Estimated by a model fitted to DFT

* monoclinic HfO2, W substituting for Hf paired with an extra, interstitial Cu atom: estimated HSE06 binding energy of the pair in charge state +1 0.39 eV
* 4H-SiC, substitutional Cl on the Si site and the H interstitial side by side: estimated HSE06 E_B (neutral) 2.78 eV
* α-Al2O3, Ge in place of one Al atom paired with Ta replacing an Al atom: surrogate HSE06 stabilization energy of the pair in Ge_Al(-1) + Ta_Al(0) → Ge_Al–Ta_Al(-1) 1.01 eV
* diamond cubic Si (Fd-3m), Cr_i-Li_i complex: estimated HSE06 Fermi-level-dependent binding energy at mid-gap -0.17 eV
* α-quartz SiO2, nearest-neighbour configuration of an interstitial Na atom and F at a site normally held by O: ML-predicted HSE06 complex binding energy for total charge -2 0.1 eV
* wurtzite GaN, N interstitial beside F at a N site: ML-estimated HSE06 energy released by the reaction F_N(+2) + N_i(0) → F_N–N_i(+2) 0.75 eV